1. PdSe₂O₅ (C2/c), Cl-for-O substitution (Cl_{O}): ML-hybrid DFT (HSE06) (remark: further charges may be stable) trap level E_t − E_v (0/-1) 2.36 eV
2. amorphous Sb10As4Se86: ML-r²SCAN with HSE06's shift (remark: a learned potential made the glass; this method failed a lab check) predicted Tauc gap 1.33 eV